- La3AlS6 (Cmc21), (110) surface: ML-r2SCAN+rVV10 valence band maximum below the vacuum level 5.24 eV